crystal & symmetry & system & method & κ_lat (grain size 100 nm) [W m-1 K-1] \\
\hline
CrAlIn2S6 & C2/c & 300 K & ML-r2SCAN+rVV10 & 1.83 \\
Lu2CdS4 & Fd-3m & at 300 K & ML-r2SCAN+rVV10 & 2.87 \\
CrSr3LuS6 & R-3c & 300 K & ML-r2SCAN & 2.07 \\
Sc16Po4Se15O5 & C2/m & 300 K & ML-r2SCAN & 1.66 \\
In3YS6 & P2_1/m & 300 K & ML-r2SCAN & 1.20 \\
UPr3O6Cl3 & P6_3/m & 300 K & ML-r2SCAN & 1.47 \\
VSbO5 & C2/c & 300 K & ML-r2SCAN+U+rVV10 & 3.46 \\
double perovskite CoMnSm2O6 & - & 300 K & ML-r2SCAN+U & 3.90 \\